Surrogate-model predictions

1. 4H-SiC (P63mc), defect pair of a vanadium dopant on a silicon site and a vanadium dopant on a silicon site: ML-estimated HSE06 (remark: shallow levels aren't counted) (+2/+1) level relative to the valence band maximum 0.45 eV
2. monoclinic HfO2, Cu interstitial with the P-on-Hf substitution as its nearest neighbour: surrogate HSE06 (remark: shallow levels aren't counted) (+3/+2) level measured from the valence band maximum 2.15 eV